Approximate values from a learned model for known or invented materials (not calculations)

[ML-r2SCAN+rVV10] Y₂RhEr₂N (Fddd, no. 70), neutral erbium vacancy (V_{Er}), Er-rich: formation energy = 3.16 eV
[ML-r²SCAN] InBe₃P₃ (Pnma, no. 62), neutral indium vacancy (V_{In}), In-rich: formation energy = 1.56 eV
[ML-r2SCAN+rVV10] Cd₃ZnMg₄S₈ (Amm2, no. 38), neutral sulfur vacancy (V_{S}), S-rich: formation energy = 3.42 eV
[ML-r²SCAN] TiCa₂O₄ (I4/mmm, no. 139), neutral titanium vacancy (V_{Ti}), Ti-rich: formation energy = 14.54 eV
[ML-r²SCAN] PtZnSr₃O₆ (R3̄c, no. 167), neutral strontium vacancy (V_{Sr}), Sr-rich: formation energy = 7.76 eV
[ML-PBEsol] CaNd4AuSiBi (Fmmm), neutral Bi vacancy, Bi-rich: formation energy = 3.57 eV
[ML-r2SCAN+rVV10] MgSr₂GeTe (P6₃/mmc, no. 194), neutral strontium vacancy (V_{Sr}), Sr-rich: formation energy = 3.27 eV
[ML-r²SCAN] AgCd₂Ca₂P₃ (C2/m, no. 12), neutral calcium vacancy (V_{Ca}), Ca-rich: formation energy = 3.77 eV
[ML-r2SCAN+rVV10] MnC₂O₂ (P2₁/c, no. 14), neutral oxygen vacancy (V_{O}), O-rich: formation energy = 4.45 eV
[ML-r²SCAN] PbSm₂O (P4/nmm, no. 129), neutral oxygen vacancy (V_{O}), O-rich: formation energy = 6.65 eV
[ML-r²SCAN] chalcopyrite-type BeSiP₂, neutral phosphorus vacancy (V_{P}), P-rich: formation energy = 3.67 eV
[ML-r²SCAN] FeTiSb (Pnma, no. 62), neutral iron vacancy (V_{Fe}), Fe-rich: formation energy = 0.01 eV